Surrogate-model predictions

{"formula": "cubic diamond (C)", "case": "Pt on C's site next to Pt on C's site", "xc": "ML-HSE06", "complex binding energy, Pt_C(+1) + Pt_C(+1) → Pt_C–Pt_C(+2) [eV]": 2.39}
{"formula": "ZnSe", "case": "interstitially diffusing Cu in the +2 charge state, zinc-blende", "xc": "ML-r2SCAN", "migration barrier [eV]": 0.42}
{"formula": "LiTaO3", "sg": "R3c", "case": "migration of interstitial Sn, rhombohedral, charge 0", "xc": "ML-predicted HSE06", "rate-limiting migration barrier [eV]": 0.87}
{"formula": "wurtzite GaN", "case": "single Mn interstitial next to a single Cd atom replacing Ga", "xc": "estimated HSE06", "remark": "shallow levels aren't counted", "location of ε(+1/0) above the valence band edge [eV]": 2.18}
{"formula": "CdTe", "sg": "F-43m", "case": "silicon migration by the vacancy mechanism, zinc-blende, on Cd's site, paired with a vacancy of Cd, charge 0", "xc": "estimated r2SCAN", "migration barrier [eV]": 1.98}
{"formula": "bixbyite In2O3", "case": "La substituting for In adjacent to the C_In substitutional defect", "xc": "ML-HSE06", "binding energy (positive if they attract) (between neutral defects) [eV]": 0.72}
{"formula": "HfO2", "sg": "Pca21", "case": "extra Fe atom between lattice sites directly beside F occupying one O site", "xc": "surrogate HSE06", "binding energy (positive if they attract) (between neutral defects) [eV]": 0.65}
{"formula": "4H-SiC", "case": "Cl on C's site next to Cl on C's site", "xc": "surrogate HSE06", "binding energy at E_F = the valence band's top [eV]": -3.21}